These calculated values have been blurred a little, so none is exact

approximate HSE06 gives a complex of Hf-site Ta and Hf-site Si (TaHf–SiHf) in polar orthorhombic hafnium(IV) oxide (space group Pca2₁) (remark: some electrons of Si_Hf–Ta_Hf(-4) may be the host's own; the host may rearrange around Si_Hf–Ta_Hf(-4)) a binding energy of the complex (isolated defects minus complex) for (Si_Hf–Ta_Hf)⁴⁻ from Si_Hf²⁻ + Ta_Hf²⁻ of -0.13 eV.

approximate HSE06 predicts that Ca on Zr's site next to F on O's site in monoclinic ZrO2 (space group P21/c) has a binding energy of the complex (isolated defects minus complex) for Fermi level in the middle of the gap of 0.53 eV.

approximate HSE06 gives a complex of an interstitial Cr atom and B on a lattice site (Crᵢ–B_Si) in c-elemental silicon a binding energy of the complex (isolated defects minus complex) for neutral defects of 1.48 eV.

approximate HSE06 gives a complex of Al-site Si and O-site Cl (SiAl–ClO) in alpha-aluminum(III) oxide a binding energy of the complex (isolated defects minus complex) for neutral defects of 3.2 eV.

approximate HSE06 gives a complex of an As-site vacancy and Ga-site Sn (VAs–SnGa) in ZB gallium monoarsenide (remark: Sn_Ga–v_As(-1) can rearrange into a lower defect; Sn_Ga–v_As can rearrange into a lower defect; v_As can rearrange into a lower defect) a binding energy of the complex (isolated defects minus complex) for Fermi level at the conduction band minimum of 1.41 eV.

approximate HSE06 predicts that a complex of a N interstitial and Al-site Ge (Nᵢ–Ge_Al) in 2H-aluminium nitride has a binding energy of the complex (isolated defects minus complex) for neutral defects of 3.67 eV.

approximate HSE06 gives a complex of Ga-site Ge and Ga-site Be (GeGa–BeGa) in beta-gallium sesquioxide (space group C2/m) a binding energy of the complex (isolated defects minus complex) for (Be_Ga–Ge_Ga)⁰ from Be_Ga⁻ + Ge_Ga⁺ of 0.32 eV.

approximate HSE06 gives a complex of Si-site Sc and C-site Cl (ScSi–ClC) in 4H-carborundum a binding energy of the complex (isolated defects minus complex) for (Cl_C–Sc_Si)⁺ from Cl_C²⁺ + Sc_Si⁻ of 1.88 eV.

approximate HSE06 gives a complex of Hf-site Si and O-site N (SiHf–NO) in hafnium zirconate (HfZrO₄) (space group Pc) (an ordered alloy) a binding energy of the complex (isolated defects minus complex) for (N_O–Si_Hf)²⁺ from N_O²⁺ + Si_Hf⁰ of 1.85 eV.

approximate HSE06 predicts that a complex of N-site C and Ga-site C (CN–CGa) in hexagonal gallium mononitride has a binding energy of the complex (isolated defects minus complex) for (C_Ga–C_N)⁰ from C_Ga⁺ + C_N⁻ of 1.55 eV.